Surrogate-model predictions

| formula | method | remark | work of interfacial separation [J/m2] |
|---|---|---|---|
| P4/mmm PdHg(110) on F-43m AlP(110) | ML-estimated r2SCAN+rVV10 | this method failed a lab check: work of separation | 1.28 |
| orthorhombic ZrPtGe(001) covered by tetragonal YSi2(001) | ML-estimated r2SCAN+rVV10 | - | 3.06 |